Surrogate-model predictions for real and hypothetical materials (not calculations).

cubic Hf4Mg2Al6Cu3Rh (space group Pm-3m, cubic) by ML-r2SCAN meta-GGA (remark: without LO-TO splitting) → top zone-centre optical mode 364 cm-1
amorphous Zr-Si-La-O (cation ratio Zr:Si:La = 63:28:9) by ML-r²SCAN+rVV10 (remark: a learned potential made the glass) → elastic modulus (E) 108 GPa